Machine-learning estimates for materials that may not exist:

Within ML-DFT-r2SCAN, the (010) surface of KBeAs in Pbca is found to have an IP of 2.41 eV. Cu2SnTe2S(010) surface in Cc was studied in ML-DFT-r2SCAN, where its surface formation energy equals 0.33 J/m². NaNbO3/SrSnO3 on NdGaO3(001) was studied in an ML model of a dielectric-dependent hybrid + SOC (remark: this method failed a lab check), where its CBM of SrSnO3 relative to NaNbO3 equals 0.80 eV. NbIr2B2 in R3m was studied in ML-DFT-r2SCAN, where its Drude plasma energy ħΩ_p equals 4.94 eV.